These calculated values have been blurred a little, so none is exact

zinc-blende GaAs, complex of a B atom occupying a Ga site and a vacancy on the As site by approximate HSE06 (remark: B_Ga–v_As can rearrange into a lower defect) => transition level below conduction band (+3/+1) 1.89 eV